Output of a DFT surrogate for materials that may not exist (not first-principles results).

ML-r2SCAN+rVV10 with HSE06 band edges run on lanthanum oxide (0001)–hafnium (0001) interface finished: Schottky barrier to the conduction band = 1.0 eV
ML-r2SCAN+rVV10 with HSE06 band edges run on Cu(111) on BaSO4(100) (baryte structure) finished: Schottky barrier to the conduction band = 3.3 eV
ML-r2SCAN+rVV10 with HSE06 band edges run on copper aluminum oxide (01−12)–chromium (110) interface finished: Schottky barrier to the conduction band = 1.7 eV
ML-r2SCAN+rVV10 with HSE06 band edges run on barium sulfate (001)–copper (001) interface finished: Schottky barrier to the conduction band = 3.9 eV
ML-r2SCAN+rVV10 with HSE06 band edges run on barium sulfate (001)–aluminum (001) interface finished: Schottky barrier to the conduction band = 3.5 eV
ML-r2SCAN+rVV10 with HSE06 band edges run on Hf-terminated strontium hafnate (010)–copper (111) interface finished: Schottky barrier to the conduction band = 2.6 eV
ML-r2SCAN+rVV10 with HSE06 band edges run on Cd(0001) on HfO2(110) (polar orthorhombic hafnia structure) finished: Schottky barrier to the conduction band = 2.5 eV
ML-r2SCAN+rVV10 with HSE06 band edges run on 4H-structured silicon carbide (10−10)–iridium (111) interface finished: Schottky barrier to the conduction band = 1.9 eV
ML-r2SCAN+rVV10 with HSE06 band edges run on yttrium tantalate (010)–palladium (001) interface finished: Schottky barrier to the conduction band = 1.7 eV
ML-r2SCAN+rVV10 with HSE06 band edges run on lithium chloride (110)–palladium (111) interface finished: Schottky barrier to the conduction band = 4.3 eV
ML-r2SCAN+rVV10 with HSE06 band edges run on lithium chloride (110)–platinum (001) interface finished: Schottky barrier to the conduction band = 4.4 eV
ML-r2SCAN+rVV10 with HSE06 band edges run on Sn-terminated strontium stannate (010)–titanium (0001) interface finished: Schottky barrier to the conduction band = 0.1 eV
ML-r2SCAN+rVV10 with HSE06 band edges run on aluminum fluoride (11−20)–gallium (010) interface finished: Schottky barrier to the conduction band = 2.2 eV
ML-r2SCAN+rVV10 with HSE06 band edges run on zinc fluoride (100)–CuZn (110) interface finished: Schottky barrier to the conduction band = 1.3 eV
ML-r2SCAN+rVV10 with HSE06 band edges run on yttrium oxide (110)–tantalum (110) interface finished: Schottky barrier to the conduction band = 1.5 eV
ML-r2SCAN+rVV10 with HSE06 band edges run on strontium fluoride (110)–silver (001) interface finished: Schottky barrier to the conduction band = 4.0 eV
ML-r2SCAN+rVV10 with HSE06 band edges run on magnesium titanate (0001)–gold (001) interface finished: Schottky barrier to the conduction band = 3.1 eV
ML-r2SCAN+rVV10 with HSE06 band edges run on lithium tantalate (11−20)–thallium (0001) interface finished: Schottky barrier to the conduction band = 0.9 eV
ML-r2SCAN+rVV10 with HSE06 band edges run on lanthanum scandate (001)–AgMg (110) interface finished: Schottky barrier to the conduction band = 1.9 eV
ML-r2SCAN+rVV10 with HSE06 band edges run on lithium phosphate (110)–hafnium (0001) interface finished: Schottky barrier to the conduction band = 3.4 eV
ML-r2SCAN+rVV10 with HSE06 band edges run on TiO2-terminated strontium titanate (001)–nickel (111) interface finished: Schottky barrier to the conduction band = 0.4 eV
ML-r2SCAN+rVV10 with HSE06 band edges run on magnesium titanate (0001)–iron (110) interface finished: Schottky barrier to the conduction band = 1.0 eV
ML-r2SCAN+rVV10 with HSE06 band edges run on Zr(0001) on Y2SiO5(−111) (X2 oxyorthosilicate structure) finished: Schottky barrier to the conduction band = 2.0 eV
ML-r2SCAN+rVV10 with HSE06 band edges run on vanadium pentoxide (001)–iridium (111) interface finished: Schottky barrier to the conduction band = 0.5 eV